{"compound": "Sr2CoTaO6", "space_group": "C2/m", "method": "ML-r²SCAN+U", "effective mass (holes) [m_e]": 4}
{"compound": "KAlBP2O8(OH)", "space_group": "P21/c", "method": "ML-r²SCAN+U", "effective mass (holes) [m_e]": 9}
{"compound": "KOsO4", "space_group": "I41/a", "method": "ML-DFT-r2SCAN", "effective mass (holes) [m_e]": 21}
{"compound": "C16H11BrSi2O3", "space_group": "C2", "method": "ML-r²SCAN+rVV10", "effective mass (holes) [m_e]": 8}
{"compound": "O23Se32N4", "space_group": "P1", "method": "ML-r²SCAN+rVV10", "effective mass (holes) [m_e]": 9}
{"compound": "Ba3AmO6", "space_group": "P21/c", "method": "ML-DFT-r2SCAN", "effective mass (holes) [m_e]": 7}
{"compound": "Gd3UO4Cl4", "space_group": "Cm", "method": "ML-r²SCAN+U", "effective mass (holes) [m_e]": 20}
{"compound": "K3TlTh2Se6", "space_group": "C2/m", "method": "ML-r²SCAN+rVV10", "effective mass (holes) [m_e]": 1.0}
{"compound": "Mn5Zn6Ni4Mo5O30", "space_group": "P21/c", "method": "ML-r²SCAN+U", "effective mass (holes) [m_e]": 12}
{"compound": "FeSbS", "space_group": "P21/c", "method": "ML-DFT-r2SCAN", "effective mass (holes) [m_e]": 2.2}
{"compound": "Rb3LiAg4Cl8", "space_group": "R-3m", "method": "ML-DFT-r2SCAN", "effective mass (holes) [m_e]": 2.7}
{"compound": "NaMn2ScO4", "space_group": "R-3m", "method": "ML-r²SCAN+U", "effective mass (holes) [m_e]": 3.0}
{"compound": "SrSi(BO3)2", "space_group": "R3m", "method": "ML-r²SCAN+rVV10", "effective mass (holes) [m_e]": 2.8}
{"compound": "Li2PrErSe2S2O16", "space_group": "P21/c", "method": "ML-DFT-r2SCAN", "effective mass (holes) [m_e]": 14}
{"compound": "barium cobaltite (BaCoO3)", "space_group": "C2221", "method": "ML-r²SCAN+U", "effective mass (holes) [m_e]": 5}
{"compound": "Sr3Sn2P4", "space_group": "P21/c", "method": "ML-r²SCAN+rVV10", "effective mass (holes) [m_e]": 0.8}
{"compound": "K3LiCrSbO6", "space_group": "C2", "method": "ML-r²SCAN+U", "effective mass (holes) [m_e]": 15}
{"compound": "Cs2GeS4", "space_group": "C2/m", "method": "ML-r²SCAN+rVV10", "effective mass (holes) [m_e]": 2.3}
{"compound": "In2Al3P3S3", "space_group": "Cmcm", "method": "ML-DFT-r2SCAN", "effective mass (holes) [m_e]": 1.1}
{"compound": "Cs4Li5ScPb6Cl24", "space_group": "P1", "method": "ML-r²SCAN+rVV10", "effective mass (holes) [m_e]": 3}
{"compound": "K2CuCl3", "space_group": "Pnma", "method": "ML-r²SCAN+rVV10", "effective mass (holes) [m_e]": 9}
{"compound": "FrBa2Sr2P3", "space_group": "P21/c", "method": "ML-DFT-r2SCAN", "effective mass (holes) [m_e]": 2.2}
{"compound": "LaIn2N3", "space_group": "C2/m", "method": "ML-DFT-r2SCAN", "effective mass (holes) [m_e]": 1.2}
{"compound": "LaAcAl2O6", "space_group": "Fm-3m", "method": "ML-DFT-r2SCAN", "effective mass (holes) [m_e]": 1.6}